One useful number: BiSCl0.57I0.43 has an ML-estimated fundamental gap of 1.7 eV.

One useful number: Bi2Cl8O2Zn3 has an ML-estimated fundamental gap of 3.9 eV.